1. fcc elemental cadmium, dilute limit of In doping: ML-r2SCAN heat of solution from its element 0.15 eV
2. metallic silver (Ag) in P63/mmc, No. 194, dilute limit of Zn doping: ML-r2SCAN heat of solution from its element -0.05 eV
3. Au in P63/mmc, dilute Ga solute: ML-r2SCAN heat of solution from its element -0.30 eV
4. As in R-3m, dilute La solute: ML-r2SCAN+rVV10 heat of solution from its element -1.12 eV
5. zirconium (Zr) in P63/mmc, No. 194, dilute limit of Cu doping: ML-r2SCAN heat of solution from its element 0.58 eV
6. beryllium (Be) in Fm-3m, No. 225, dilute limit of Ba doping: ML-r2SCAN heat of solution from its element 6.66 eV
7. hafnium metal (Hf) in P63/mmc, No. 194, dilute limit of W doping: ML-r2SCAN heat of solution from its element 1.38 eV
8. scandium (Sc) in Im-3m, No. 229, dilute limit of Te doping: ML-r2SCAN heat of solution from its element -1.73 eV
9. aluminium (Al) in I41/amd, No. 141, dilute limit of Zr doping: ML-r2SCAN heat of solution from its element -1.38 eV
10. bcc elemental tantalum, dilute limit of Nb doping: ML-r2SCAN heat of solution from its element 0.06 eV
11. elemental manganese (Mn) in P4132, No. 213, dilute limit of Ru doping: ML-r2SCAN heat of solution from its element -0.56 eV